# Values estimated by a neural network for materials that may not exist (not simulated directly)

crystal; space group; case; functional; isotopically pure lattice thermal conductivity [W/m·K]
NaCrInW2F13; No. 163; T/K = 300; ML-r2SCAN+U; 0.59